| Formula | Space group | System | Functional | Remark | Formation energy (charge -1, Fermi level at VBM) [eV] |
|---|---|---|---|---|---|
| Mg$_{2}$ZnSe$_{2}$S | Cmc2$_{1}$ | Co atom occupying a Se lattice site, at the chemical potential limit most favorable to the defect | ML-r2SCAN with HSE06 band edges | further charges may be stable | 5.27 |